Estimates, from a fitted model

compound | ML-estimated band gap [eV]
SnH5CI2.14Br0.86N2 (space group Amm2): 1.7
Cs2MgS8Sn3: 2.6
Sr1.9Ba0.1ScGaTe5: 1.0
Al0.66Ga1.34O3: 5.7
CuLa2Se4: 1.4
Br6H2SnTe: 2.1
Cu0.892Ga5.503Se7.2248S0.3803: 2.0
CaY0.8Ho0.2AgTe3: 1.4
YAgTe3Zn: 1.1
Hg0.66Cd0.34Se: 0.57
TiLi8S6: 2.3
Bi2O3P2Se3Sr6: 1.2
Fe2.6Ni0.4O4: 2.0
AlGaMgTe4: 2.0
SbSe3Tl3: 1.3
ZnSiAs1.96P0.04: 1.8
SrLu2Se4: 2.3
Bi0.7Sb0.3Te0.43S0.56Se0.01: 0.28
BaZrSe2.3S0.7: 1.4
Nb3Se10F3: 1.3
Si0.4Pt0.6C: 1.3
As2Cs2GeS6: 2.3
Ba2CaWC0.2O5.8: 3.5
HfZr3S7.6O0.4: 1.6
Cl2MnO6: 3.4
AsCsS4Zn (space group Pnma): 2.7
Na2Se4SiZn: 3.0
EuHHf2O8Pt: 2.6
Ag2KSe4Ta: 2.0
Al2SeTe2: 2.3
Al4PS2Sn: 1.7
Ag2CdS4Sn: 1.8